Estimates for ideal, clean interfaces

Pmmn Cu3Al(100) on Cmcm NbB(010) was studied in ML-estimated r²SCAN+rVV10, where its W_sep equals 3.83 J m⁻². hexagonal Sr(0001) with a bcc Mo(111) overlayer was studied in ML-estimated r²SCAN+rVV10, where its W_sep equals 2.35 J m⁻². Within ML-estimated r²SCAN+rVV10, rhombohedral BaGeF6(11-20) with a trigonal Sc2C(01-11) overlayer (remark: this method failed a lab check: work of separation) is found to have a W_sep of 1.64 J m⁻². ferroelectric orthorhombic ZrO2(110) with a marcasite-type CuSe2(010) overlayer was studied in ML-estimated r²SCAN+rVV10 (remark: this method failed a lab check: work of separation), where its W_sep equals 0.7 J m⁻².